Machine-learning estimates for materials that may not exist (not simulated directly)

Within ML-DFT-r2SCAN, monoclinic Pb4ZnCaSe5O5 [Cc, No. 9] (at 300 K) is found to have a lattice thermal conductivity in 100 nm grains of 0.6 W/(m K).

Within ML-r2SCAN+rVV10, CrPSe4 [C2/m] (at 300 K) is found to have a lattice thermal conductivity in 100 nm grains of 2.8 W/(m K).

hexagonal Nb3YSe6 [P63/mcm, No. 193] (at 300 K) was studied in ML-DFT-r2SCAN, where its lattice thermal conductivity in 100 nm grains equals 5 W/(m K).

rhombohedral MnCa4Te5 [R-3m, No. 166] (at 300 K) was studied in ML-r2SCAN+rVV10, where its lattice thermal conductivity in 100 nm grains equals 2.2 W/(m K).

Within ML-r2SCAN+U+rVV10, tetragonal WCrF7 [P42/mmc, No. 131] (at 300 K) is found to have a lattice thermal conductivity in 100 nm grains of 3.3 W/(m K).

tetragonal Y2AsPS4O4 [P4/mmm, No. 123] (at 300 K) was studied in ML-DFT-r2SCAN, where its lattice thermal conductivity in 100 nm grains equals 1.8 W/(m K).

Within ML-DFT-r2SCAN, orthorhombic Ru2HgBa3O9 [Pnma, No. 62] (at 300 K) is found to have a lattice thermal conductivity in 100 nm grains of 1.2 W/(m K).

tetragonal BeAg2GeTe4 [I-4, No. 82] (at 300 K) was studied in ML-r2SCAN+rVV10, where its lattice thermal conductivity in 100 nm grains equals 1.0 W/(m K).

monoclinic Cr4Sr4O11 [Pm, No. 6] (at 300 K) was studied in ML-DFT-r2SCAN, where its lattice thermal conductivity in 100 nm grains equals 2.4 W/(m K).

tetragonal SnCrHfO6 [P42nm, No. 102] (at 300 K) was studied in ML-DFT-r2SCAN, where its lattice thermal conductivity in 100 nm grains equals 6 W/(m K).

Within ML-DFT-r2SCAN, monoclinic Bi2Y4CaSe3O9 [C2, No. 5] (at 300 K) is found to have a lattice thermal conductivity in 100 nm grains of 1.7 W/(m K).

orthorhombic SrBaHN [Cmmm, No. 65] (at 300 K) was studied in ML-DFT-r2SCAN, where its lattice thermal conductivity in 100 nm grains equals 2.5 W/(m K).

monoclinic Ti2GaLiO6 [Cm, No. 8] (at 300 K) was studied in ML-DFT-r2SCAN, where its lattice thermal conductivity in 100 nm grains equals 3.9 W/(m K).

orthorhombic Li2SrO4 [Ccc2, No. 37] (at 300 K) was studied in ML-DFT-r2SCAN, where its lattice thermal conductivity in 100 nm grains equals 2.5 W/(m K).

Within ML-DFT-r2SCAN, tetragonal CdZn2GeS4 [I-42m, No. 121] (at 300 K) is found to have a lattice thermal conductivity in 100 nm grains of 2.8 W/(m K).

Within ML-r2SCAN+U, NiO(OH) [P43212] (at 300 K) is found to have a lattice thermal conductivity in 100 nm grains of 9 W/(m K).

Within ML-DFT-r2SCAN, Sr4CaMn4As6 [P1] (at 300 K) is found to have a lattice thermal conductivity in 100 nm grains of 1.8 W/(m K).

Within ML-r2SCAN+rVV10, TlRhSe2 [R-3m] (at 300 K) is found to have a lattice thermal conductivity in 100 nm grains of 1.9 W/(m K).

monoclinic SnMoPdO6 [Pm, No. 6] (at 300 K) was studied in ML-DFT-r2SCAN, where its lattice thermal conductivity in 100 nm grains equals 7 W/(m K).

Within ML-DFT-r2SCAN, wurtzite-stannite ZnAg2GeS4 (at 300 K) is found to have a lattice thermal conductivity in 100 nm grains of 0.8 W/(m K).

trigonal Y2Sr6O9 [P-3m1, No. 164] (at 300 K) was studied in ML-DFT-r2SCAN, where its lattice thermal conductivity in 100 nm grains equals 3.4 W/(m K).

Within ML-r2SCAN+U, MgMnGa2Se6 [R3] (at 300 K) is found to have a lattice thermal conductivity in 100 nm grains of 2.0 W/(m K).

hexagonal Mo2Se3O [P-6m2, No. 187] (at 300 K) was studied in ML-r2SCAN+rVV10, where its lattice thermal conductivity in 100 nm grains equals 16 W/(m K).

Within ML-r2SCAN+rVV10, Ag2FeSnTe4 [Pmn21] (at 300 K) is found to have a lattice thermal conductivity in 100 nm grains of 0.7 W/(m K).

Within ML-r2SCAN+U, orthorhombic CrGaO3 [Pnma, No. 62] (at 300 K) is found to have a lattice thermal conductivity in 100 nm grains of 6 W/(m K).

monoclinic TiFeLaCaO6 [Pc, No. 7] (at 300 K) was studied in ML-r2SCAN+U, where its lattice thermal conductivity in 100 nm grains equals 2.7 W/(m K).

Within ML-DFT-r2SCAN, triclinic Al2MnTeS3 [P1, No. 1] (at 300 K) is found to have a lattice thermal conductivity in 100 nm grains of 3.2 W/(m K).

triclinic CoFeHfP3O12 [P-1, No. 2] (at 300 K) was studied in ML-r2SCAN+U, where its lattice thermal conductivity in 100 nm grains equals 1.6 W/(m K).

Within ML-r2SCAN+U, monoclinic VNiO4 [P2/c, No. 13] (at 300 K) is found to have a lattice thermal conductivity in 100 nm grains of 7 W/(m K).

Within ML-DFT-r2SCAN, hexagonal calcium zinc oxysulfide [P63mc, No. 186] (at 300 K) is found to have a lattice thermal conductivity in 100 nm grains of 5 W/(m K).

rhombohedral SnSr4O5 [R-3m, No. 166] (at 300 K) was studied in ML-r2SCAN+rVV10, where its lattice thermal conductivity in 100 nm grains equals 2.1 W/(m K).

trigonal NiSbPO6 [P-31c, No. 163] (at 300 K) was studied in ML-r2SCAN+U, where its lattice thermal conductivity in 100 nm grains equals 8 W/(m K).